ML-r2SCAN+rVV10 gives amorphous Zn20Ge16Te64 (remark: a learned potential made the glass) a density (d) of 5.42 g/cc.
ML-DFT-r2SCAN gives LiDyO2 in P21/c an effective mass of holes of 1.87 m_0.